# Properties predicted by machine learning for possibly hypothetical materials (not calculations)

With ML-r²SCAN+U, we obtain for Mn5Ta(ReO4)6 (P1) a valence-band density-of-states effective mass of 4.6 m₀.
With ML-DFT-r2SCAN, we obtain for F7 Pb2 Rb3 (I4/mmm, tetragonal) a valence-band density-of-states effective mass of 1.25 m₀.
With ML-r²SCAN+U, we obtain for Co1 Mn3 Ni1 O8 (C2, monoclinic) a valence-band density-of-states effective mass of 2.79 m₀.
With ML-r²SCAN+U, we obtain for Fe1 Li2 O14 P4 W1 (P1, triclinic) a valence-band density-of-states effective mass of 15.1 m₀.
Calculations on Cs1 F4 Mo1 (P21/c, monoclinic) with ML-r²SCAN+U yield a valence-band density-of-states effective mass of 15.0 m₀.
Calculations on Ag3 Al1 Se2 (I4132, cubic) with ML-DFT-r2SCAN yield a valence-band density-of-states effective mass of 2.41 m₀.
Calculations on Ca2TaNbBi2O10 (P2/c) with ML-DFT-r2SCAN yield a valence-band density-of-states effective mass of 2.69 m₀.
Calculations on In4B6O15 (R3) with ML-DFT-r2SCAN yield a valence-band density-of-states effective mass of 8.3 m₀.